# Predictions of a model fitted to DFT for possibly hypothetical materials (not first-principles results)

ML-r²SCAN run on (113)-oriented ZrW7 surface [#123] finished: WF = 4.3 eV
ML-r²SCAN run on YPd2Si [#62], neutral yttrium vacancy, Y-rich growth conditions finished: formation energy E_f = 3.7 eV
ML-r²SCAN run on Cs2IrOCl5 [#63] finished: bulk modulus K = 13 GPa
ML-r²SCAN run on amorphous Si91Zr6Ti3 oxide (remark: a learned potential made the glass) finished: DC dielectric constant = 4.3
ML-HSE run on AgCr2F7 [#20] finished: predicted band gap = 4.0 eV
ML-HSE run on ReO3Cl [P21/c] finished: high-frequency dielectric constant = 3.1
ML-r²SCAN run on MgAuGe [#62] finished: enthalpy of formation = -0.3 eV per atom
an ML model of a calculation of effective masses (r²SCAN on HSE06's structure, without spin-orbit coupling) run on BaNb2Sb2O9 [#139] finished: direction-averaged hole mass = 1.6 m₀